- LaCrFe10O14 [P21], interstitial O, in the growth that favours it most: ML-r²SCAN with HSE06 band edges (remark: further charges may be stable) formation energy (E<sub>F</sub> = E<sub>g</sub>/2) 1.0 eV
- Nb<sub>2</sub>O<sub>5</sub> [C2/m], Ti<sub>Nb</sub> defect, in the growth that favours it most: ML-r²SCAN with HSE06 band edges (remark: further charges may be stable) formation energy (E<sub>F</sub> = E<sub>g</sub>/2) 0.4 eV
- C20H34N4O18U2 [P-1], P on H's site, in the growth that favours it most: ML-r²SCAN+rVV10 with HSE06 band edges (remark: further charges may be stable) formation energy (E<sub>F</sub> = E<sub>g</sub>/2) 2.9 eV
- LiInS<sub>2</sub> [I-42d], Cd<sub>In</sub> defect: an ML model of the study of a defect (r²SCAN+rVV10, against HSE06's band edges) (remark: further charges may be stable) ΔE<sub>f</sub> of the defect at midgap under optimal growth conditions for its formation 0.5 eV